| Compound | Space group | Functional | Young's modulus [GPa] |
|---|---|---|---|
| ErNiO₅SmSr | P-1 | ML-r2SCAN+U | 179 |
| AlAs2O6 | P63 | ML-r²SCAN | 99 |
| Al₇La₂Si₂₁Sn₆Zn₄ | Immm | ML-r²SCAN | 109 |
| AgNiCu2 | R3m | ML-r²SCAN | 132 |
| SrTaAu | C2/m | ML-r²SCAN | 70 |
| CaMg₆N₆Th | C2/c | ML-GGA-PBEsol | 174 |
| Bi₆FSe₅ | C2/m | ML-r²SCAN | 30.9 |
| N₆Nb₃Zr₂ | P6₃/mcm | ML-r²SCAN | 383 |
| GaInPd₅ | P4/mmm | ML-r²SCAN | 122 |
| Ag₄Co₂Sc₃ | C2/m | ML-r²SCAN | 92 |
| S₃Sc₆Se | P2₁/m | ML-r²SCAN | 110 |
| HfN₂Pr | Pmmn | ML-r²SCAN | 290 |
| F₂₄Fe₃Ni₄PbZn₃ | P2₁/c | ML-r2SCAN+U | 100 |
| FGe₄Nd₄O₁₆Rb₅ | I-4 | ML-r2SCAN+rVV10 | 108 |
| Mg₆S₈Sc | Fm-3m | ML-r²SCAN | 90 |
| vanadium(II) phosphate | P4₃32 | ML-r²SCAN | 183 |
| La₅Pb₂Si₂ | Cmce | ML-r2SCAN+rVV10 | 67 |
| As₁₀Ga₆Rb₃Sb₉Sn₇ | Pmm2 | ML-r2SCAN+rVV10 | 57 |
| Au₂LaMg₂Sn₃Zr₄ | Fm-3m | ML-r²SCAN | 113 |
| C₂Mn₂U | Fddd | ML-r²SCAN | 170 |
| Al₆Rh₂Sn₅Te₂Zn₃ | Cmcm | ML-r2SCAN+rVV10 | 84 |
| Rb₂SeTl₂ | R-3m | ML-GGA-PBEsol | 19.0 |
| Ni₃SiZr₂ | P6₃/mmc | ML-GGA-PBEsol | 228 |
| Al₂O₈PV | P3₂21 | ML-r²SCAN | 56 |